{"formula": "CsKPbF6", "sg": "P312", "xc": "ML-r2SCAN", "mh [m_0]": 24}
{"formula": "Pt2Ga3/gallium phosphide (110)", "xc": "ML-r2SCAN", "interfacial energy per unit area (γ_int) [J/m²]": 0.9}
{"formula": "Hf2C", "sg": "R-3m, rhombohedral", "case": "(0001)-oriented surface", "xc": "ML-r2SCAN", "surface energy γ [J/m²]": 1.9}
{"formula": "KPaSb2", "sg": "R-3m, rhombohedral", "xc": "ML-r2SCAN+rVV10", "modulus of rigidity [GPa]": 18}
{"formula": "P impurity in Co at T = 650 K", "xc": "ML-r2SCAN", "Gibbs free energy of grain boundary segregation [eV]": -0.9}
{"formula": "Er4Rh7Sb6", "sg": "Im-3m, cubic", "case": "(110)-oriented surface", "xc": "an ML model of the study of adsorption in HSE06+D4 (starting from r2SCAN's structures)", "E_ads of OH (HSE06+D4) [eV]": -1.8}
{"formula": "palladium (111) on lithiophosphate-type lithium phosphate (110)", "xc": "ML-r2SCAN+rVV10 with HSE06 band edges", "n-type Schottky barrier height [eV]": 5.2}
{"formula": "Hf4WThN4", "sg": "Amm2, orthorhombic", "case": "(115)-oriented surface", "xc": "ML-r2SCAN", "surface energy γ [J/m²]": 2.0}
{"formula": "ScMnGe5GaSn5", "sg": "Cmmm, orthorhombic", "xc": "ML-r2SCAN", "formation energy from the elements [eV atom⁻¹]": 0.0}
{"formula": "VAu2/3C-SiC (100)", "xc": "ML-r2SCAN", "interfacial energy per unit area (γ_int) [J/m²]": 1.3}
{"formula": "Al3Sn3Pd6Pt4", "sg": "P-1, triclinic", "case": "(010)-oriented surface", "xc": "ML-RPBE", "N adsorption energy (RPBE) [eV]": 1.6}
{"formula": "Sr7Mg14TePd2Pt16", "sg": "I4/mmm", "xc": "ML-r2SCAN", "predicted electronic band gap [eV]": 0.0}
{"formula": "SrBi2S4", "sg": "C2/m, monoclinic", "case": "T/K = 300", "xc": "ML-r2SCAN+rVV10", "monoisotopic lattice thermal conductivity [W/m-K]": 1.9}
{"formula": "CaY2Sc5S7", "sg": "Pmc21", "case": "(010) surface", "xc": "ML-RPBE", "H adsorption energy (RPBE) [eV]": -0.6}
{"formula": "Ba(IO3)2", "sg": "Cc", "case": "Gd on Ba's site", "xc": "ML-DD-RSH-CAM", "remark": "further charges may be stable; 4f levels left out", "(+/0) donor level above the valence band [eV]": 4.3}
{"formula": "Ba2Y2Sc2NbPO13", "sg": "P-1, triclinic", "xc": "ML-HSE06", "formation energy from the elements [eV atom⁻¹]": -3.2}
{"formula": "Pt(001) on CuAlO2(01−12) (delafossite structure)", "xc": "ML-r2SCAN+rVV10 with HSE06 band edges", "n-type Schottky barrier height [eV]": 2.2}
{"formula": "PdSnO2", "sg": "Pmn2_1, orthorhombic", "case": "(101)-oriented surface", "xc": "ML-r2SCAN", "CO adsorption energy (r2SCAN) [eV]": -1.2}
{"formula": "amorphous Si84Al9B7 oxynitride with 59% N", "xc": "ML-r2SCAN+rVV10", "remark": "a learned potential made the glass", "formation energy [eV atom⁻¹]": -1.7}
{"formula": "Sr3Rh7Ag2", "sg": "R-3m, rhombohedral", "xc": "ML-r2SCAN", "intraband plasma frequency [eV]": 3.2}
{"formula": "molybdenum monoboride/aluminum arsenide (110)", "xc": "ML-r2SCAN with HSE06 band edges", "remark": "this method failed a lab check", "n-type Schottky barrier height [eV]": 0.7}
{"formula": "ScPS4", "sg": "P-1", "case": "(001) surface", "xc": "ML-r2SCAN+rVV10", "ionization potential (IP) [eV]": 6.8}
{"formula": "FrRbSeO3", "sg": "Pbcn, orthorhombic", "case": "fluorine dopant on an oxygen site", "xc": "ML-r2SCAN+rVV10 with HSE06 band edges", "remark": "further charges may be stable", "(+/0) donor level above the valence band [eV]": 2.5}
{"formula": "C2H9N5O7", "sg": "P-1, triclinic", "case": "temperature: 300", "xc": "ML-r2SCAN", "κL (avg., isotopically pure, 300 K, r2SCAN-BTE) [W/m-K]": 1.5}
{"formula": "K3RbNa4Zn8P8", "sg": "P-3m1, trigonal", "case": "T/K = 300", "xc": "ML-r2SCAN+rVV10", "monoisotopic lattice thermal conductivity [W/m-K]": 2.8}
{"formula": "molybdenum disilicide (110) contact to bismuth selenide monolayer", "xc": "ML-r2SCAN+rVV10", "unrelaxed work of separation W_sep [J/m²]": 1.2}
{"formula": "glassy As0.43Te0.43Sn0.07Sb0.07", "xc": "ML-r2SCAN with HSE06's shift", "remark": "a learned potential made the glass; this method failed a lab check", "predicted band gap energy by the Tauc method [eV]": 0.5}
{"formula": "copper (111) on calcite-type magnesium carbonate (10−14)", "xc": "ML-r2SCAN+rVV10 with HSE06 band edges", "n-type Schottky barrier height [eV]": 2.8}
{"formula": "La3Co4Al17", "sg": "P3m1", "xc": "ML-r2SCAN", "modulus of rigidity [GPa]": 71}
{"formula": "indium arsenide/AlAs0.125Sb0.875 on Al0.4375Ga0.5625As(001)", "xc": "ML-HSE06+SOC", "remark": "this method failed a lab check", "valence band step from AlAs0.125Sb0.875 to InAs [eV]": -0.3}
{"formula": "ZrCuPd", "sg": "Cmmm, orthorhombic", "xc": "ML-r2SCAN", "formation energy from the elements [eV atom⁻¹]": -0.5}
{"formula": "glassy Zr0.46Sr0.35Ti0.19O1.65", "xc": "ML-r2SCAN+rVV10", "remark": "a learned potential made the glass", "formation energy [eV atom⁻¹]": -3.5}